Estimates from a network trained on simulations.

an ML model of the study of a defect (r2SCAN, against HSE06's band edges) run on Mn3GeO8 (space group I-42m, tetragonal), N at the O position (remark: further charges may be stable) finished: defect formation energy at mid-gap under the most favorable growth conditions = 3.7 eV